Properties predicted by machine learning for known or invented materials:

Q: What does ML-r2SCAN+rVV10 give for amorphous S84B16 oxynitride with 49% N (remark: a learned potential made the glass)?
A: The density is 2.94 g/cm³.

Q: What does ML-r2SCAN+rVV10 give for melt-quenched amorphous Ti₂₆Mg₃Se₇₁ (remark: a learned potential made the glass)?
A: The density is 4.34 g/cm³.